Task: estimate the ML-r2SCAN+rVV10 with HSE06 band edges result for HfSiO4 (101) covered by Cu3Au (111).
Answer: barrier height Φ_Bn 3.95 eV

Q: What does ML-r2SCAN+rVV10 with HSE06 band edges give for Cu(111) on Sr-ended SrZrO3(010) (orthorhombic perovskite structure)?
A: The barrier height Φ_Bn is 2.11 eV.